ML-r2SCAN+rVV10 gives CuPd(110) on Al-ended Ti2AlN(0001) (211 MAX structure) (remark: this method failed a lab check) a work of separation (WoS) of 4.0 J/m2. ML-HSE06 with spin–orbit coupling gives AlAs/In0.75Al0.1875Ga0.0625As0.6875Sb0.3125 on GaSb(001) (remark: this method failed a lab check) a conduction band offset of In$_{0.75}$Al$_{0.1875}$Ga$_{0.0625}$As$_{0.6875}$Sb$_{0.3125}$ with respect to AlAs of -0.4 eV. an ML model of the study of a defect (r2SCAN, against HSE06's band edges) predicts that Tl replacing Zn in Mg$_{8}$ZnN$_{6}$ [P6$_{3}$/mcm] (remark: further charges may be stable) has a ΔE$_{f}$ of the defect at midgap under optimal growth conditions for its formation of 2.2 eV. ML-r2SCAN+rVV10 gives Y2S3 [P321] (remark: without LO-TO splitting) an ω$_{max}$(Γ) of 338 cm^-1.